At the ML-r2SCAN+rVV10 with HSE06 band edges level, a cubic MgAl2O4(100)/tetragonal AgLaOS(001) junction shows a valence offset (film less substrate) of -2.97 eV.